Estimates from a network trained on simulations for materials that may not exist (not calculations).

MoPt2Si3/Si (001) interface, with H segregation by ML-r²SCAN with HSE06 band edges (remark: this method failed a lab check) → n-type barrier height 0.68 eV
P4/mmm NbRu (111) on a R-3m B (11-20) substrate by ML-r²SCAN+rVV10 with HSE06 band edges (remark: this method failed a lab check) → n-type barrier height 1.68 eV
hexagonal AcNiPb [P-62m, #189], (11-21) facet by an ML model of the study of adsorption in HSE06+D4 (starting from r²SCAN's structures) → HSE06-D4 E_ad of H -0.93 eV
rhombohedral MgMnO3 [R-3, #148], at T = 300 K by ML-r²SCAN+U → κ_L (isotopically pure) 22.1 W/m-K